Estimated by a model fitted to DFT

Within ML-predicted r2SCAN+rVV10, Pm-3m TmIn3(100) on P63/mmc TaS2(0001) is found to have an ideal work of separation of 1.69 J/m².
Within ML-predicted r2SCAN+rVV10, Pm$\bar{3}$m Sc$_3$InN(100) grown on I$\bar{4}$2d SiO$_2$(110) (remark: this method failed a lab check: work of separation) is found to have an ideal work of separation of 2.41 J/m².
Within ML-predicted r2SCAN+rVV10, Pm$\bar{3}$n Nb$_3$Au(100) grown on Fd$\bar{3}$m YIr$_2$(110) is found to have an ideal work of separation of 4.8 J/m².
R$\bar{3}$m PtCoO$_2$(01$\bar{1}$2) grown on P2$_1$/m Nb$_2$Se$_3$(10$\bar{1}$) was studied in ML-predicted r2SCAN+rVV10, where its ideal work of separation equals 0.75 J/m².